Learned estimates of DFT results (not calculations):

At the ML model of a learned potential level, amorphous Sb51La49 oxynitride with 36% N shows a density of 5.58 g/cm³.
At the ML model of a learned potential level, melt-quenched amorphous As0.36Se0.36S0.28 shows a density of 3.67 g/cm³.
According to an ML model of a learned potential, melt-quenched amorphous Ge0.09Sb0.06Se0.85 has a density of 4.23 g/cm³.
At the ML model of a learned potential level, melt-quenched amorphous GeAlOxNy (Ge:Al = 51:49, O:N = 74:26) shows a density of 3.55 g/cm³.
According to an ML model of a learned potential, amorphous As75Ti25 oxynitride with 18% N has a density of 4.04 g/cm³.
According to an ML model of a learned potential, melt-quenched amorphous Si0.69Mg0.17Sc0.14O1.76 has a density of 2.49 g/cm³.
At the ML model of a learned potential level, amorphous Si81Mg19 oxynitride with 40% N shows a density of 2.69 g/cm³.
According to an ML model of a learned potential, melt-quenched amorphous AlSiOxNy (Al:Si = 57:43, O:N = 60:40) has a density of 2.86 g/cm³.
At the ML model of a learned potential level, amorphous La54Si42Y4 oxide shows a density of 4.86 g/cm³.
At the ML model of a learned potential level, melt-quenched amorphous Ga0.22Si0.25Te0.53 shows a density of 4.53 g/cm³.
At the ML model of a learned potential level, melt-quenched amorphous SiAlYOxNy (Si:Al:Y = 77:19:4, O:N = 78:22) shows a density of 2.65 g/cm³.
According to an ML model of a learned potential, melt-quenched amorphous SiTiOxNy (Si:Ti = 74:26, O:N = 81:19) has a density of 2.71 g/cm³.
According to an ML model of a learned potential, melt-quenched amorphous Si0.18Te0.42Se0.4 has a density of 4.31 g/cm³.
According to an ML model of a learned potential, melt-quenched amorphous Ga0.06Ge0.17Si0.18Te0.59 has a density of 4.71 g/cm³.
At the ML model of a learned potential level, melt-quenched amorphous Ge0.13Te0.08Se0.79 shows a density of 4.20 g/cm³.
At the ML model of a learned potential level, amorphous Si98Sr2 oxide shows a density of 2.23 g/cm³.